# Machine-learning estimates for materials that may not exist (not first-principles results)

Within ML-DFT (r2SCAN), Fe12TaRu3 (space group P4/mmm, tetragonal) is found to have a highest plasma frequency of 3.85 eV.